Surrogate-model predictions

| Compound | Theory | Remark | Work of separation [J/m²] |
|---|---|---|---|
| Pm3̄m CoGa(110)/F4̄3m SiGe(110) interface | ML-r2SCAN+rVV10 | this method failed a lab check: work of separation | 2.48 |
| P4/mmm FePt(101)/Fm3̄m CdO(100) interface | ML-r2SCAN+rVV10 | this method failed a lab check: work of separation | 1.32 |
| P3̄m1 HfS₂(0001)/P4/nmm SnO(001) interface | ML-r2SCAN+rVV10 | - | 0.25 |
| Cmcm CsCuO(100) on R-3m ScAlCO(01-12) | ML-r2SCAN+rVV10 | - | 1.09 |
| P4₂/nmc HfO₂(101)/Pmmm KAuO₂(011) interface | ML-r2SCAN+rVV10 | - | 1.08 |
| I4/mmm MoSi2(101) on I41md NbP(001) | ML-r2SCAN+rVV10 | - | 4.11 |
| I4₁/amd Mo₂N(001)/Immm CsS(011) interface | ML-r2SCAN+rVV10 | this method failed a lab check: work of separation | 1.22 |
| Fm3̄m HfB₁₂(110)/F4̄3m NbRuSb(110) interface | ML-r2SCAN+rVV10 | this method failed a lab check: work of separation | 3.58 |